ML-r2SCAN+D3 predicts that amorphous Si18Ga34Sb7S41 (remark: a learned potential made the glass) has a formation energy per atom (ΔEf) of -0.4 eV atom⁻¹.